1. molybdenum diselenide monolayer with an amorphous Hf0.6Zr0.4O2 overlayer: ML-r²SCAN with hybrid band edges (remark: a learned potential made the glass; this method failed a lab check) electron barrier 1.68 eV
2. 4H-SiC with an amorphous Sc0.8Al0.2O1.09N0.27 overlayer: ML-r²SCAN with hybrid band edges (remark: a learned potential made the glass; this method failed a lab check) electron barrier 0.44 eV
3. Ga2AsP with an amorphous Sr0.7Nb0.3S1.45 overlayer: ML-r²SCAN with hybrid band edges (remark: a learned potential made the glass; this method failed a lab check) electron barrier 0.71 eV
4. 4H-SiC with an amorphous PScO4 overlayer: ML-r²SCAN with hybrid band edges (remark: a learned potential made the glass; this method failed a lab check) electron barrier 2.59 eV